1. In0.6875Ga0.3125As0.5625P0.4375–In0.625Al0.3125Ga0.0625As heterointerface, (110) orientation, at the in-plane lattice constant of Ge: ML-HSE06 + SOC (remark: this method failed a lab check) conduction band offset ΔEc (positive if lower in In0.6875Ga0.3125As0.5625P0.4375) 0.07 eV
2. In0.625Al0.375As0.875P0.125–Hg0.4375Mg0.5625S0.1875Se0.8125 heterointerface, (001) orientation, at the in-plane lattice constant of In0.5Al0.5As0.375P0.625: ML-HSE06 + SOC (remark: this method failed a lab check) conduction band offset ΔEc (positive if lower in In0.625Al0.375As0.875P0.125) -0.50 eV
3. AlGaN (Al fraction 0.5625)–In0.1875Al0.125Ga0.6875N heterointerface, (0001) orientation, at the in-plane lattice constant of ZnO: ML-HSE06 + SOC (remark: this method failed a lab check) conduction band offset ΔEc (positive if lower in Al0.5625Ga0.4375N) -0.95 eV
4. Si–SiGe (Ge fraction 0.53125) heterointerface, (001) orientation, at the in-plane lattice constant of Ge: ML-HSE06 + SOC (remark: this method failed a lab check) conduction band offset ΔEc (positive if lower in Si) 0.46 eV